# Neural-network predictions (not first-principles results)

* TaPt₂/AlGaN₂ (101̄0) interface: ML-r²SCAN with HSE06 band edges (remark: this method failed a lab check) Φ_Bn 1.8 eV
* Lu₅Si₃/Ge (110) interface: ML-r²SCAN with HSE06 band edges (remark: this method failed a lab check) Φ_Bn 0.5 eV
* WIr3 on H-terminated diamond(001): ML-r²SCAN with HSE06 band edges (remark: this method failed a lab check) Φ_Bn 4.9 eV
* Re on 6H-SiC(0001): ML-r²SCAN with HSE06 band edges (remark: this method failed a lab check) Φ_Bn 1.3 eV
* MoAl₅/β-Ga₂O₃ (100) interface: ML-r²SCAN with HSE06 band edges (remark: this method failed a lab check) Φ_Bn 0.0 eV
* CaAu5 on Ga2AsP(110): ML-r²SCAN with HSE06 band edges (remark: this method failed a lab check) Φ_Bn 1.2 eV
* ZrTe₃/GaN (0001̄) interface: ML-r²SCAN with HSE06 band edges (remark: this method failed a lab check) Φ_Bn 1.3 eV
* La₃Se₄/GaN (101̄0) interface: ML-r²SCAN with HSE06 band edges (remark: this method failed a lab check) Φ_Bn 0.6 eV
* Nb₄N₅/AlAs (110) interface: ML-r²SCAN with HSE06 band edges (remark: this method failed a lab check) Φ_Bn 1.0 eV
* NiSi/α-Ga₂O₃ (0001) interface: ML-r²SCAN with HSE06 band edges (remark: this method failed a lab check) Φ_Bn 0.4 eV
* AuCu/InP (100) interface: ML-r²SCAN with HSE06 band edges (remark: this method failed a lab check) Φ_Bn 0.4 eV
* La3Se4 on Si(001), with segregated H: ML-r²SCAN with HSE06 band edges (remark: this method failed a lab check) Φ_Bn 0.2 eV
* Nb3Au2 on ZnO(000-1): ML-r²SCAN with HSE06 band edges (remark: this method failed a lab check) Φ_Bn 0.3 eV
* Y₃Ge₅/c-BN (001) interface: ML-r²SCAN with HSE06 band edges (remark: this method failed a lab check) Φ_Bn 3.5 eV
* ScPd₃/diamond (100) interface: ML-r²SCAN with HSE06 band edges (remark: this method failed a lab check) Φ_Bn 4.3 eV
* Ni₃Ge/O-terminated diamond (100) interface: ML-r²SCAN with HSE06 band edges (remark: this method failed a lab check) Φ_Bn 3.2 eV
* Pd₂B/Si (111) interface, with Te segregated at the interface: ML-r²SCAN with HSE06 band edges (remark: this method failed a lab check) Φ_Bn 0.3 eV
* CaAu₅/Ga₂AsSb (001) interface: ML-r²SCAN with HSE06 band edges (remark: this method failed a lab check) Φ_Bn 0.0 eV
* Ta₂AlC/Si (111) interface: ML-r²SCAN with HSE06 band edges (remark: this method failed a lab check) Φ_Bn 0.3 eV
* Pt₃In/InAlAs₂ (110) interface: ML-r²SCAN with HSE06 band edges (remark: this method failed a lab check) Φ_Bn 0.6 eV
* Ir/AlN (0001̄) interface: ML-r²SCAN with HSE06 band edges (remark: this method failed a lab check) Φ_Bn 3.1 eV
* CaGe on ZnO(000-1): ML-r²SCAN with HSE06 band edges (remark: this method failed a lab check) Φ_Bn 0.0 eV
* NiAl on InGaAs2(001): ML-r²SCAN with HSE06 band edges (remark: this method failed a lab check) Φ_Bn -0.1 eV
* ScIr/InAlP₂ (001) interface: ML-r²SCAN with HSE06 band edges (remark: this method failed a lab check) Φ_Bn 0.9 eV
* TaNi₃/F-terminated diamond (110) interface: ML-r²SCAN with HSE06 band edges (remark: this method failed a lab check) Φ_Bn 0.9 eV
* Pt₃In/AlN (101̄0) interface: ML-r²SCAN with HSE06 band edges (remark: this method failed a lab check) Φ_Bn 3.4 eV
* TiNi3 on c-BN(001): ML-r²SCAN with HSE06 band edges (remark: this method failed a lab check) Φ_Bn 3.6 eV
* PtSn₂/GaN (101̄0) interface: ML-r²SCAN with HSE06 band edges (remark: this method failed a lab check) Φ_Bn 1.2 eV
* YGa/O-terminated diamond (100) interface: ML-r²SCAN with HSE06 band edges (remark: this method failed a lab check) Φ_Bn 3.9 eV
* ScZn/AlGaN₂ (0001) interface: ML-r²SCAN with HSE06 band edges (remark: this method failed a lab check) Φ_Bn 1.2 eV
* Ni₂P/GaP (110) interface: ML-r²SCAN with HSE06 band edges (remark: this method failed a lab check) Φ_Bn 1.3 eV
* LaRu₂/BAs (001) interface: ML-r²SCAN with HSE06 band edges (remark: this method failed a lab check) Φ_Bn 1.2 eV